To the reader: each result here is what a machine-learned model estimates the named functional would give, not a calculation or measurement. Some random noise has been added.

For the interfacial segregation energy of substitutional Sb on the Si site at the junction of amorphous Zr$_{0.7}$La$_{0.3}$O$_{1.85}$ and Si(001) (remark: an idealized interface; a learned potential made the glass), ML-r²SCAN yields -0.22 eV.
The predicted dopant segregation energy (best interface site relative to the semiconductor interior, negative if the interface is preferred) for Bi on the Si sublattice at the boundary between Si(001) and a film of WSi$_2$ (remark: an idealized interface), using ML-r²SCAN, is -0.7 eV.
In this work, the dopant segregation energy (positive if the dopant prefers the semiconductor interior to every interface site) for the Sb-on-Ge substitution at the interface between HfRh and Ge(001) (remark: an idealized interface) at the ML-r²SCAN level is -0.86 eV.
ML-r²SCAN | Fe at an interstitial site at the interface between Pt$_2$Sn$_3$ and Si(110) (remark: an idealized interface) | segregation energy (energy change on moving the dopant from inside the semiconductor to its most stable interface site) | -1.1 eV
Question: For the ScSi/SiGe(110) heterointerface hosting an extra Cl atom between lattice sites (remark: an idealized interface), what is the dopant segregation energy (best interface site relative to the semiconductor interior, negative if the interface is preferred) in ML-r²SCAN? Answer: about -4.2 eV.
The ML-r²SCAN number for the minimum segregation energy (interface minus semiconductor interior, at the most favourable site) of Nb at an interstitial site at the interface of Cu on Ge(001) (remark: an idealized interface) is -2.30 eV.
For the ScRh/Si(001) heterointerface hosting interstitial Cu (remark: an idealized interface), we find the ML-r²SCAN segregation energy (minimum dopant energy over interface sites minus its energy within the semiconductor) to be -1.4 eV.
The predicted interface segregation energy (lowest-energy interface site minus semiconductor bulk site) for the ZrRu/Ge(111) heterointerface hosting a single Fe interstitial (remark: an idealized interface), using ML-r²SCAN, is about -3.69 eV.
Turning to Mn at an interstitial site at the boundary between Si(111) and a film of IrO$_2$ (remark: an idealized interface), the ML-r²SCAN segregation energy amounts to about -2.20 eV.
Modelling substitutional C on the Si site at the junction of Pd and Si(110) (remark: an idealized interface) with ML-r²SCAN, one finds that the bulk-to-interface transfer energy (dopant energy at the best interface site minus that in the semiconductor) is -1.1 eV.
Question: For S occupying one Si site at the interface between Ga and Si(111) (remark: an idealized interface), what is the segregation energy per dopant atom in ML-r²SCAN? Answer: -2.2 eV.
Applied to the Zn_Si substitutional defect in the interfacial region of Ti$_3$Rh$_5$ (relaxed from COD 1523696)/SiGe(110) (remark: an idealized interface), ML-r²SCAN gives the interfacial dopant segregation energy as about -1.01 eV.
System: the Sb-on-Si substitution in the interfacial region of Li/SiGe(001) (remark: an idealized interface); functional: ML-r²SCAN; interfacial dopant segregation energy: -0.6 eV.
